crystal; symmetry; case; method; remark; result
Ti (0001)/1L SnS2 junction; -; -; ML-r2SCAN+rVV10; -; unrelaxed work of separation 8.71 J/m²
Sc(0001) on GeO2(110) (rutile structure); -; -; ML-r2SCAN+rVV10 with HSE06 band edges; -; electron barrier 0.29 eV
Li3NbS4; P-43m; V(S); ML-r2SCAN with HSE06 band edges; further charges may be stable; transition level above valence band (0/-1) 3.90 eV
amorphous N9S85Se6; -; -; ML-r2SCAN; a learned potential made the glass; static dielectric constant 5.27
InGa5N4; R3m; -; ML-r2SCAN; -; shear modulus 72 GPa
glassy Ga0.91Ti0.09O1.16N0.26; -; -; an ML model of a learned potential; -; density 4.37 g/cm³
ZnTe; P63mc; interstitial Li; ML-r2SCAN with HSE06 band edges; further charges may be stable; transition level above valence band (+1/0) 2.33 eV
As2K3O8Tb; P2_1/m; absolute temperature 300 K; ML-r2SCAN; -; isotopically pure lattice thermal conductivity 1.15 W/(m K)
As4BeMgSn2; I-4; Li(Be); ML-r2SCAN+rVV10 with HSE06 band edges; further charges may be stable; transition level above valence band (0/-1) 0.03 eV
AlN (10-10) (P6_3mc) with a Ta2Te3 (20-1) (C2/m) overlayer, coincidence cell 4; -; -; ML-r2SCAN+rVV10 with HSE06 band edges; this method failed a lab check; electron barrier 3.82 eV
glassy Te53S24Sb23; -; -; ML-r2SCAN+D3; a learned potential made the glass; predicted gap without tail states 0.97 eV
Ca5O15Ta4(11-22); P-3c1; from the bulk band edges; ML-r2SCAN; -; ionization potential 6.31 eV
CoSi2 (111) (Fm-3m) deposited on Cu3AsS4 (110) (Pmn2_1); -; -; ML-r2SCAN+rVV10; this method failed a lab check; work of separation 1.33 J/m²
BaIn4Se7; Pc; -; ML-r2SCAN; -; electron effective mass 0.233 m_e
ScMg2Cu; Cmcm; (110) surface; ML-r2SCAN; -; surface energy 1.08 J/m2
Cr4CoMo3H8O16; C2/c; -; ML-HSE06; -; predicted band gap 2.54 eV